These calculated values have been blurred a little, so none is exact.

Our approximate HSE06 + SOC estimate of the conduction-band offset (Hg0.1875Mg0.8125S0.1875Se0.8125 minus Hg0.125Mg0.875Se) for Hg0.125Mg0.875Se/Hg0.1875Mg0.8125S0.1875Se0.8125 on InP(001) is -0.1 eV.
For reference, the approximate HSE06 + SOC conduction-band offset (Ge minus Si0.21875Ge0.75Sn0.03125) for the Si0.21875Ge0.75Sn0.03125/Ge interface (substrate: Ge(001)) is -0.02 eV.
Here the conduction-band offset (In0.3125Al0.6875As0.75P0.25 minus Al0.5Ga0.5As) for the Al0.5Ga0.5As/In0.3125Al0.6875As0.75P0.25 interface (substrate: GaAs(001)) is given by approximate HSE06 + SOC as 0.1 eV.
Question: For β-Al0.25In0.25Ga1.5O3/β-Ga2O3 on β-Al0.25In0.25Ga1.5O3(001), what is the conduction-band offset (β-Ga2O3 minus β-Al0.25In0.25Ga1.5O3) in approximate dielectric-dependent hybrid + SOC? Answer: about 0.1 eV.
The approximate HSE06 + SOC number for the conduction-band offset (CdSe minus ZnTe) of the ZnTe/CdSe interface (substrate: GaSb(001)) is about -1.23 eV.
The conduction-band offset (Zn0.875Mg0.125Se minus Hg0.0625Zn0.9375Se) for the Hg0.0625Zn0.9375Se/Zn0.875Mg0.125Se interface (substrate: GaAs(110)), according to approximate HSE06 + SOC, is about -0.01 eV.
The approximate dielectric-dependent hybrid + SOC conduction-band offset (SrHfO3 minus Ba0.5Pb0.5SnO3) for the Ba0.5Pb0.5SnO3/SrHfO3 interface (substrate: KTaO3(001)) (remark: this method failed a lab check: barrier for electrons) is about 2.7 eV.
For ZnS0.4375Se0.3125Te0.25/ZnSe on ZnSe(001), the conduction-band offset (ZnSe minus ZnS0.4375Se0.3125Te0.25) at the approximate HSE06 + SOC level of theory is about -0.23 eV.
Within approximate HSE06 + SOC, the conduction-band offset (In0.75Ga0.25As minus In0.375Al0.625Sb) for the In0.375Al0.625Sb/In0.75Ga0.25As interface (substrate: GaSb(001)) comes to -1.5 eV.
In this work, the conduction-band offset (In0.5Ga0.5As0.875P0.125 minus InP) for the InP/In0.5Ga0.5As0.875P0.125 interface (substrate: InP(001)) at the approximate HSE06 + SOC level is -0.27 eV.
The value we adopt for the approximate HSE06 + SOC conduction-band offset (GaAs0.3125Sb0.6875 minus GaSb) of GaSb/GaAs0.3125Sb0.6875 on GaSb(001) is about -0.26 eV.
